Provenance: each value below was estimated by a machine-learned model emulating the named method, and none was calculated or measured. Some random noise has been added.

The value we adopt for the ML-predicted r2SCAN interface segregation energy (referenced to the dopant inside the semiconductor, negative if the best interface site attracts it) of the Hf_i defect at the interface between amorphous Ga2O3 and Si3Ge(001) (remark: an idealized interface; a learned potential made the glass) is about -4.91 eV.
The short answer is that the ML-predicted HSE06 neutral-state binding energy for the Si-on-O substitution and a single Ti interstitial on neighbouring sites in quartz-type GeO2 is about 2.3 eV.
Note that the ML-predicted HSE06 pair binding energy for a single S interstitial paired with Sc at an interstitial site at nearest-neighbour distance in GaAs (remark: all defects neutral) is 1.7 eV.
Our ML-predicted r2SCAN estimate of the segregation energy (energy change on moving the dopant from inside the semiconductor to its most stable interface site) for an extra Pt atom between lattice sites at the interface of Zr on Ge(001) (remark: an idealized interface) is -3.1 eV.
ML-predicted r2SCAN+rVV10 puts the relaxed work of separation for a film of Ti(0001) on β-YF3-type YF3(001) with 0.58 ML of C at the interface (remark: this method failed a lab check: a work of adhesion's change between two substrates) at about 1.7 J/m².
ML-predicted HSE06 | an interstitial O atom next to the H-on-O substitution in fluorite CeO2 | binding energy (energy released when two neutral defects form a neutral pair) | about 3.13 eV
Property: relaxed work of adhesion; system: the Bi(0001)-on-Ta-ended 211 MAX-type Ta2AlC(0001) interface carrying Cl at 6.5 atoms per nm² (remark: not checked against measurements); ML-predicted r2SCAN value: 0.1 J/m2.
We consider a substitutional Sb atom in the interfacial region of WNi4/Si(111) (remark: an idealized interface), for which the ML-predicted r2SCAN dopant segregation energy (positive if the dopant prefers the semiconductor interior to every interface site) is about -1.2 eV.
ML-predicted r2SCAN+rVV10 | the Co(0001)/ZrSiO4(100) (zircon structure) interface after the addition of Mg at 7.6 atoms per nm² (remark: this method failed a lab check: a work of adhesion's change between two substrates) | relaxed film-substrate work of separation | 1.04 J/m²
For one Se atom in place of a host Si atom where Pt (fcc) meets Si(001) (remark: an idealized interface), we find the ML-predicted r2SCAN interfacial segregation energy (energy at the preferred interface site, taking the semiconductor interior as zero) to be -2.34 eV.
[ML-predicted HSE06] The stepwise interstitial binding energy for a vacant site bordered by two Al in substitutional positions in germanium after capturing an interstitial Fe atom (remark: all defects neutral) is about 2.8 eV.
